# Predictions of a model fitted to DFT (not first-principles results)

We ran an ML model of a dielectric-dependent hybrid + spin-orbit coupling on the interface of β-Al1.25In0.5Ga0.25O3 with β-(AlxGa1−x)2O3 (x = 0.25) (substrate: β-Al0.5Ga1.5O3(010)) (remark: this method failed a lab check) and found that its hole barrier from the first layer into the second is -0.2 eV. When the interface of β-(AlxGa1−x)2O3 (x = 0.375) with β-Al0.75In0.5Ga0.75O3 (substrate: β-Al1.25Ga0.75O3(−201)) is calculated with an ML model of a dielectric-dependent hybrid + spin-orbit coupling (remark: this method failed a lab check), the hole barrier from the first layer into the second is -0.5 eV. When the interface of SrHfO3 with KTaO3 (substrate: NaTa0.5Nb0.5O3(001)) is calculated with an ML model of a dielectric-dependent hybrid + spin-orbit coupling (remark: this method failed a lab check), the hole barrier from the first layer into the second is 0.0 eV. We ran an ML model of a dielectric-dependent hybrid + spin-orbit coupling on β-Al1.25In0.5Ga0.25O3/β-Al0.75Ga1.25O3 on β-Al0.5In0.25Ga1.25O3(001) (remark: this method failed a lab check) and found that its hole barrier from the first layer into the second is -0.1 eV. When the interface of BaHfxTi1−xO3 (x = 0.75) with LaScxIn1−xO3 (x = 0.25) (substrate: Ba0.5Pb0.5SnO3(001)) is calculated with an ML model of a dielectric-dependent hybrid + spin-orbit coupling (remark: this method failed a lab check), the hole barrier from the first layer into the second is -0.2 eV. When β-Al1.25Ga0.75O3/β-Ga2O3 on β-Al1.5In0.25Ga0.25O3(010) is calculated with an ML model of a dielectric-dependent hybrid + spin-orbit coupling (remark: this method failed a lab check), the hole barrier from the first layer into the second is -0.1 eV. When the interface of β-(AlxGa1−x)2O3 (x = 0.125) with β-Al1.25In0.25Ga0.5O3 (substrate: β-AlIn0.5Ga0.5O3(010)) is calculated with an ML model of a dielectric-dependent hybrid + spin-orbit coupling (remark: this method failed a lab check), the hole barrier from the first layer into the second is 0.2 eV. We ran an ML model of a dielectric-dependent hybrid + spin-orbit coupling on the interface of BaTiO3 with YGaO3 (substrate: SrTiO3(001)) (remark: this method failed a lab check) and found that its hole barrier from the first layer into the second is 0.5 eV. We ran an ML model of a dielectric-dependent hybrid + spin-orbit coupling on the interface of BaxPb1−xHfO3 (x = 0.5) with La0.5Y0.5Al0.25Sc0.75O3 (substrate: Ba0.5Ca0.5Hf0.5Ti0.5O3(001)) (remark: this method failed a lab check) and found that its hole barrier from the first layer into the second is 0.5 eV. We ran an ML model of a dielectric-dependent hybrid + spin-orbit coupling on the interface of SrSnO3 with SrTiO3 (substrate: CaHf0.25Ti0.75O3(001)) (remark: this method failed a lab check) and found that its hole barrier from the first layer into the second is -1.0 eV. When Sr0.5Pb0.5HfO3/Y0.5Bi0.5ScO3 on Ba0.5Ca0.5TiO3(001) is calculated with an ML model of a dielectric-dependent hybrid + spin-orbit coupling (remark: this method failed a lab check), the hole barrier from the first layer into the second is -0.2 eV. When the interface of β-Al0.25In0.5Ga1.25O3 with β-(AlxGa1−x)2O3 (x = 0.625) (substrate: β-Ga2O3(−201)) is calculated with an ML model of a dielectric-dependent hybrid + spin-orbit coupling (remark: this method failed a lab check), the hole barrier from the first layer into the second is 0.6 eV. We ran an ML model of a dielectric-dependent hybrid + spin-orbit coupling on the interface of β-(AlxGa1−x)2O3 (x = 0.625) with β-(AlxIn1−x)2O3 (x = 0.75) (substrate: β-Al0.75Ga1.25O3(010)) (remark: this method failed a lab check) and found that its hole barrier from the first layer into the second is 0.2 eV. When the interface of SrTiO3 with LaAlxY1−xO3 (x = 0.5) (substrate: BaSn0.75Ge0.25O3(001)) is calculated with an ML model of a dielectric-dependent hybrid + spin-orbit coupling (remark: this method failed a lab check), the hole barrier from the first layer into the second is 0.4 eV. When the interface of SrSnxTi1−xO3 (x = 0.75) with KTaO3 (substrate: CaHfO3(001)) is calculated with an ML model of a dielectric-dependent hybrid + spin-orbit coupling (remark: this method failed a lab check), the hole barrier from the first layer into the second is -0.3 eV. When the interface of β-(AlxIn1−x)2O3 (x = 0.75) with β-AlInxGa1−xO3 (x = 0.25) (substrate: β-Al1.25Ga0.75O3(010)) is calculated with an ML model of a dielectric-dependent hybrid + spin-orbit coupling (remark: this method failed a lab check), the hole barrier from the first layer into the second is -0.1 eV.